{"compound": "orthorhombic Sr3Ac2Sc2Te5S4", "space_group": "No. 19", "method": "ML-HSE06", "electronic permittivity": 6.64}
{"compound": "orthorhombic Ba2Sc2O5", "space_group": "No. 46", "system": "Ba vacancy migration, ion charge: 2, path: the easiest", "method": "ML-HSE06 on a learned potential's paths", "migration barrier [eV]": 1.60}